ML estimates for real and hypothetical materials.

ML-r²SCAN+rVV10 with HSE06 band edges run on hexagonal AuSn(101̄0) contact on olivine-type Ca₂GeO₄(100) (remark: this method failed a lab check) finished: barrier height ΦBn = 1.9 eV
ML-r²SCAN+rVV10 with HSE06 band edges run on hexagonal NbN(101̄0) contact on columbite CaNb₂O₆(100) (remark: this method failed a lab check) finished: barrier height ΦBn = 4.3 eV